Estimates from a network trained on simulations

CdZnTe2(001)/NiB interface / ML-DFT-r2SCAN / interfacial energy 1.05 J/m^2
Ga2AsP(110)/YNi3 interface / ML-DFT-r2SCAN / interfacial energy -0.34 J/m^2
6H-SiC(0001)/Mo3Ge interface / ML-DFT-r2SCAN / interfacial energy 2.10 J/m^2
F-terminated diamond(100)/FeZn13 interface / ML-DFT-r2SCAN / interfacial energy -3.22 J/m^2
HfRh3 on BP(001) / ML-DFT-r2SCAN / interfacial energy 0.95 J/m^2
CdZnTe2(001)/ScAs interface / ML-DFT-r2SCAN / interfacial energy 0.44 J/m^2
SiGe(110)/Cu2Sb interface / ML-DFT-r2SCAN / interfacial energy 0.68 J/m^2
β-Ga2O3(001)/V3Sn interface / ML-DFT-r2SCAN / interfacial energy 0.22 J/m^2
InAlAs2(001)/ZrOs2 interface / ML-DFT-r2SCAN / interfacial energy 0.60 J/m^2
Nb3Rh on Ge(110) / ML-DFT-r2SCAN / interfacial energy 0.49 J/m^2
SiGe(100)/Sr5Ge3 interface / ML-DFT-r2SCAN / interfacial energy 0.09 J/m^2
AlGaN2(000-1)/Sr interface / ML-DFT-r2SCAN / interfacial energy 0.56 J/m^2
ZrGe on α-Ga2O3(0001) / ML-DFT-r2SCAN / interfacial energy -3.05 J/m^2
Si(110)/AuSn interface, with Bi segregation / ML-DFT-r2SCAN / interfacial energy 0.83 J/m^2
BP(001)/HfGa3 interface / ML-DFT-r2SCAN / interfacial energy 1.30 J/m^2
HfB2 on β-Ga2O3(010) / ML-DFT-r2SCAN / interfacial energy 0.66 J/m^2
NbGe2 on CdTe(001) / ML-DFT-r2SCAN / interfacial energy 1.20 J/m^2
GaN(0001)/LaSi interface / ML-DFT-r2SCAN / interfacial energy 0.74 J/m^2
YB12 on CdS(10-10) / ML-DFT-r2SCAN / interfacial energy 1.38 J/m^2
YSi on diamond(110) / ML-DFT-r2SCAN / interfacial energy 3.74 J/m^2
diamond(110)/V3Pt interface / ML-DFT-r2SCAN / interfacial energy 3.41 J/m^2
SiGe(100)/YSn3 interface / ML-DFT-r2SCAN / interfacial energy 0.35 J/m^2
ZnSe(001)/TaMoN interface / ML-DFT-r2SCAN / interfacial energy 0.06 J/m^2
In2AsP(110)/W interface / ML-DFT-r2SCAN / interfacial energy 1.66 J/m^2